Properties predicted by machine learning for known or invented materials.

[ML-r²SCAN+rVV10] cubic CoSi(100)/monoclinic InGa3N4(010) [wurtzite (11-20)] interface (remark: this method failed a lab check): work of interfacial separation = 2.2 J/m^2
[ML-HSE06+D3] ScCrMoF9 (space group P-1): estimated electronic band gap = 3.0 eV
[ML-r²SCAN with HSE06 band edges] ordered CaSnSb1.5P0.5 (space group C2), antisite Sn on the Ca sublattice (Sn_{Ca}), at the allowed chemical potentials that minimize its formation energy (remark: further charges may be stable): formation energy with the Fermi level at midgap = 0.6 eV
[ML-r²SCAN+rVV10 with HSE06 band edges] ordered AgGa0.5Al0.5Se2 (space group I-4), Ni-on-Ga substitution (Ni_{Ga}), at the allowed chemical potentials that minimize its formation energy (remark: further charges may be stable): formation energy with the Fermi level at midgap = 0.6 eV